{"formula": "ZrNi/6H-SiC(0001̄) Schottky junction", "xc": "ML-r²SCAN with HSE06 band edges", "remark": "this method failed a lab check", "electron injection barrier [eV]": 1.44}
{"formula": "Cd₂AlPaO₆", "sg": "P2₁/c", "xc": "ML-r²SCAN and r²SCAN+rVV10", "low-frequency dielectric constant": 25.4}
{"formula": "Sr3WN4", "sg": "Pmn21", "case": "Tm on Sr's site, in the growth that favours it most", "xc": "ML-r²SCAN with HSE06 band edges", "remark": "further charges may be stable", "defect formation energy E^f for a mid-gap Fermi level [eV]": 0.32}
{"formula": "BaTe₂(101)/Nb₂O₅(111) stack", "xc": "ML-r²SCAN+rVV10 with HSE06 band edges", "valence band offset Ev(BaTe₂) − Ev(Nb₂O₅) [eV]": 3.39}
{"formula": "BaAl4As2O12", "sg": "I4/m", "case": "at 300 K", "xc": "ML-r²SCAN", "isotopically pure lattice thermal conductivity [W/(m K)]": 12.6}
{"formula": "Ir₂Si(010) deposited on LaGa₂(101̄1)", "xc": "ML-r²SCAN+rVV10", "remark": "this method failed a lab check", "work of separation (WoS) [J/m2]": 3.32}
{"formula": "glassy Y₀.₅₁B₀.₃₉Si₀.₁OxNy (N/(N+O) = 0.5)", "xc": "ML-r²SCAN", "remark": "a learned potential made the glass", "zero-frequency dielectric constant": 14.5}
{"formula": "In₀.₅Al₀.₅As–Al₀.₉₃₇₅Ga₀.₀₆₂₅As₀.₃₇₅Sb₀.₆₂₅ heterointerface, (001) orientation, at the in-plane lattice constant of In₀.₃₇₅Al₀.₄₃₇₅Ga₀.₁₈₇₅Sb", "xc": "ML-HSE06 + SOC", "remark": "this method failed a lab check", "conduction band offset Ec(Al₀.₉₃₇₅Ga₀.₀₆₂₅As₀.₃₇₅Sb₀.₆₂₅) − Ec(In₀.₅Al₀.₅As) [eV]": 0.54}
{"formula": "glassy Ta₀.₇₅Ti₀.₁Zr₀.₀₉Hf₀.₀₆O₂.₃₇₅", "xc": "ML-r²SCAN with HSE06's shift", "remark": "a learned potential made the glass; this method failed a lab check", "predicted Tauc-plot optical bandgap [eV]": 4.54}
{"formula": "Ti₃AgSr₄(0 0 1)", "sg": "P4/mmm", "xc": "an ML model of the study of adsorption in HSE06 (starting from r²SCAN's structures)", "Ead of F using HSE06 [eV]": -2.90}
{"formula": "SrBr₂(001)/hexagonal GaN(112̄0) stack", "xc": "ML-r²SCAN+rVV10 with HSE06 band edges", "valence band offset Ev(SrBr₂) − Ev(GaN) [eV]": -0.92}
{"formula": "ZnAlP3", "sg": "Pnn2", "case": "P on Zn's site", "xc": "ML-DD-RSH-CAM", "remark": "further charges may be stable", "(0/-) level relative to the valence band maximum [eV]": 1.45}
{"formula": "Ba₆AsPo₂I₃", "sg": "C2/m", "xc": "ML-r²SCAN+rVV10", "free-carrier plasma frequency [eV]": 2.79}
{"formula": "CoGa/Ge(001) Schottky junction", "xc": "ML-r²SCAN with HSE06 band edges", "remark": "this method failed a lab check", "electron injection barrier [eV]": 0.57}
{"formula": "Sr₄SnO₆", "sg": "Cmce", "xc": "ML-GW (G0W0@r²SCAN)", "predicted band gap [eV]": 5.32}
{"formula": "monolayer SnS₂ in contact with Rh(111)", "xc": "ML-r²SCAN+rVV10", "work of separation without relaxation [J/m2]": 3.16}
{"formula": "B7H16N2O9", "sg": "P21212", "xc": "ML-r²SCAN+rVV10", "mh* [m_0]": 17.2}
{"formula": "Th₅Sn₁₀Mo₃Rh₂", "sg": "Pnma", "xc": "ML-GGA-PBEsol", "room-temperature resistivity [uOhm cm]": 118}
{"formula": "BaNi₂(VO₄)₂", "sg": "R3̄", "xc": "ML-HSE", "optical permittivity ε_opt": 4.01}
{"formula": "In₀.₂₅Ga₀.₇₅N–In₀.₀₆₂₅Al₀.₀₆₂₅Ga₀.₈₇₅N heterointerface, (0001) orientation, at the in-plane lattice constant of GaN", "xc": "ML-HSE06 + SOC", "remark": "this method failed a lab check", "valence band offset Ev(In₀.₂₅Ga₀.₇₅N) − Ev(In₀.₀₆₂₅Al₀.₀₆₂₅Ga₀.₈₇₅N) [eV]": 0.25}
{"formula": "H₂₈C₁₇N₂Cl₂O₇", "sg": "P2₁", "xc": "ML-r²SCAN+rVV10", "shear modulus [GPa]": 6.0}
{"formula": "Nb₂AlC/BeTe(110) Schottky junction", "xc": "ML-r²SCAN", "interfacial energy per unit area (γ_int) [J/m2]": 0.69}
{"formula": "Ge₃Ti₂TcO₉(011̄1)", "sg": "P3c1", "xc": "ML-r²SCAN+U", "surface formation energy [J/m2]": 0.61}
{"formula": "FeSc₂(011̄1)", "sg": "P3̄m1", "xc": "ML-r²SCAN", "vacuum work function [eV]": 3.38}
{"formula": "NbTe₂Br₂", "sg": "Immm", "xc": "ML-HSE", "predicted band gap [eV]": 0.93}
{"formula": "Si₃O₄N₂H₂", "sg": "C2/c", "xc": "ML-r²SCAN+rVV10", "electron effective mass m* [m_0]": 0.52}
{"formula": "Rh₃Ni₂₁Ag₂Au₁₀(0 0 1)", "sg": "C2/m", "xc": "ML-RPBE", "oxygen adsorption energy calculated with the RPBE functional [eV]": 2.64}
{"formula": "Rb₂CaIrCl₆", "sg": "P3̄m1", "xc": "ML-r²SCAN+rVV10", "electron effective mass m* [m_0]": 5.1}
{"formula": "monolayer PtS2 on Pt3Sn(111)", "xc": "ML-r²SCAN+rVV10 with HSE06 band edges", "remark": "this method failed a lab check", "electron injection barrier [eV]": 1.05}
{"formula": "AlF₃", "sg": "R3̄c", "case": "substitutional zinc impurity at the aluminum site, in the growth that favours it most", "xc": "ML-r²SCAN with HSE06 band edges", "remark": "further charges may be stable", "defect formation energy E^f for a mid-gap Fermi level [eV]": -0.53}
{"formula": "CoSb on AlGaAs2(110)", "xc": "ML-r²SCAN", "interfacial energy per unit area (γ_int) [J/m2]": 1.06}
{"formula": "ordered Hf₁.₈Zr₁.₂P₄", "sg": "Pmmm", "xc": "ML-r²SCAN+rVV10", "predicted band gap [eV]": 0.00}